Surrogate-model predictions

ML-r²SCAN+rVV10 run on HoTl(110)/LaRu₂(110) interface finished: work of separation = 3.14 J/m²
ML-r²SCAN+rVV10 run on Ti₃Se₄(101̄0)/tetragonal HfO₂(100) interface (remark: this method failed a lab check: work of separation) finished: work of separation = 1.7 J/m²
ML-r²SCAN+rVV10 run on ScPt₃(111)/YP(100) interface finished: work of separation = 2.23 J/m²
ML-r²SCAN+rVV10 run on TmN(100)/LiBr(100) interface finished: work of separation = 0.43 J/m²
ML-r²SCAN+rVV10 run on Pd₇Se₂(101̄)/trigonal La₂O₃(011̄1) interface (remark: this method failed a lab check: work of separation) finished: work of separation = 1.08 J/m²
ML-r²SCAN+rVV10 run on Co₂Al₉(101)/SrMg₂Sb₂(0001) interface (remark: this method failed a lab check: work of separation) finished: work of separation = 1.38 J/m²
ML-r²SCAN+rVV10 run on Nb₃Au(110)/TaC(100) interface finished: work of separation = 3.37 J/m²
ML-r²SCAN+rVV10 run on Zr₃O(101̄1)/BiOCl(001) interface (remark: this method failed a lab check: work of separation) finished: work of separation = 1.02 J/m²
ML-r²SCAN+rVV10 run on LiI(111)/Ag₂BaSnS₄(100) interface finished: work of separation = 0.53 J/m²
ML-r²SCAN+rVV10 run on InPO₄(010)/RbHoSe₂(101̄1) interface finished: work of separation = 0.59 J/m²
ML-r²SCAN+rVV10 run on Ru(0001)/NbIr(100) interface finished: work of separation = 4.83 J/m²
ML-r²SCAN+rVV10 run on P4/mbm V3B2(201) on Pm-3m MgAg(110) finished: work of separation = 2.83 J/m²